Surrogate-model predictions for real and hypothetical materials (not first-principles results).

[ML-r2SCAN] ZnInAlS4 (zinc indium aluminum sulfide) (space group I-4, no. 82), 300 K: lattice contribution to the thermal conductivity = 10 W m⁻¹ K⁻¹
[ML-r2SCAN] LaMg4Ga2Fe4BiO16 (space group P-1): elastic modulus (E) = 202 GPa